trigonal CaMgSi₄O₁₀ (#143), magnesium vacancy migration, ion charge: 2, path: the easiest by ML-HSE06 on a learned potential's paths => migration barrier 2.22 eV
TiTe₂/ML GeS contact by ML-r²SCAN+rVV10 => unrelaxed work of separation 0.30 J/m²
V₂C(111)–CuZn(110) interface by ML-r²SCAN+rVV10 (remark: this method failed a lab check) => work of separation 2.99 J/m²
monoclinic NaErO₂ (#15), nitrogen-for-oxygen substitution by ML-r²SCAN with HSE06 band edges (remark: further charges may be stable; 4f levels left out) => transition level above valence band (0/-1) 2.54 eV
trigonal Ti₅P₆ (#163) by ML-DFT (r2SCAN) => shear modulus 83 GPa
Ra2SrIrO6 (C2/m), at 300 K by ML-DFT (r2SCAN) => isotopically pure lattice thermal conductivity 1.22 W/(m K)
amorphous B36Al33Y31 oxide by ML-r²SCAN with HSE06's shift (remark: a learned potential made the glass; this method failed a lab check) => estimated Tauc gap 6.32 eV
Sr3Te5S3O11 (Cm) by ML-evGW0 => estimated band gap 3.22 eV
monoclinic Ta₂NbN₃O₃(1 0 2̄) surface (#14) by ML-DFT (r2SCAN) => surface energy 1.23 J/m²
hexagonal Zr₂BiSe (#187) by ML-r²SCAN+rVV10 => estimated band gap 0.00 eV
orthorhombic BaSr₄CaZrS₈ (#55), zinc-for-calcium substitution by ML-r²SCAN with HSE06 band edges (remark: further charges may be stable) => transition level above valence band (+1/0) 0.36 eV
amorphous Pd54Sc46 oxynitride with 50% N by ML-DFT (r2SCAN) (remark: a learned potential made the glass) => static dielectric constant 22.0
monoclinic Mg₃Pd₄Ga₇ (#12) by ML-DFT (r2SCAN) => bulk modulus 97 GPa
corundum-type Ga₂O₃(0001)–Cu(001) interface by ML-r²SCAN+rVV10 (remark: this method failed a lab check) => work of separation 1.38 J/m²
Sr6Si4Te12Se3 (Pnma) by ML-r²SCAN+rVV10 => hole mass 1.26 m_e
gallium-arsenic-tellurium glass (9 at.% Ga, 18 at.% As and 73 at.% Te) by ML-hybrid DFT (HSE06) (remark: a learned potential made the glass) => estimated gap without tail states 1.25 eV
CuB2O4 (R-3), (10-11) surface, from the bulk band edges by ML-hybrid DFT (HSE06) => ionization potential 8.13 eV
Bi2In4S9 (P-3c1) by ML-DFT (r2SCAN) => static dielectric constant 26.6
tetragonal SrO₂(001)/cubic BaSnO₃(110) heterojunction by ML-r²SCAN+rVV10 with HSE06 band edges => valence offset (film less substrate) 1.28 eV
triclinic La₃Y₂Cu₅S₅O₅ (#1) by ML-DFT (r2SCAN) => hole mass 1.32 m_e
Sc6Mo13N20 (P-31m) by ML-DFT (r2SCAN) => shear modulus 183 GPa
MgF₂(101)–CuAu(101) interface by ML-r²SCAN+rVV10 (remark: this method failed a lab check) => work of separation 0.48 J/m²
Co3CrO8 (Cc) by ML-DFT (r2SCAN) => estimated band gap 0.00 eV
PdIrP (Pnma), (210) surface by ML-RPBE => adsorption energy of H by RPBE -0.45 eV